Surrogate-model predictions

Within ML-predicted r2SCAN, Au diffusing interstitially in 3C-silicon carbide (q = -1) is found to have a migration barrier of 1.77 eV.
Within ML-HSE06, the Fe_Al-Si_Al complex in alpha-alumina is found to have a complex binding energy (Fe_Al^{0} + Si_Al^{+} ⇌ (Fe_Al-Si_Al)^{+}, energy released on pairing) of 0.09 eV.
The Se_Si-Co_i complex in Si (silicon) was studied in ML-estimated HSE06, where its complex binding energy (neutral defects, energy released on pairing) equals 0.63 eV.
Within ML-predicted HSE06, the Re_Hf-V_Hf complex in monoclinic hafnium oxide in P21/c (remark: shallow levels aren't counted) is found to have a (3+/2+) triple donor level above the valence band of 0.88 eV.
Within estimated r2SCAN, Ru diffusing interstitially in GaN (gallium nitride) (q = 0) is found to have a migration barrier of 1.36 eV.
Within ML-HSE06, Ca on Si's site next to N on O's site in alpha-quartz SiO2 in P3221 (remark: shallow levels aren't counted) is found to have a (2+/+) double donor level below the conduction band of 6.33 eV.
Within ML-predicted r2SCAN, Cr diffusing interstitially in Ge (germanium) (q = +3) is found to have a migration barrier of 1.01 eV.
The Ag_Ga-O_i complex in monoclinic gallium oxide was studied in ML-HSE06 (remark: shallow levels aren't counted), where its (0/-) acceptor level above the valence band equals 1.75 eV.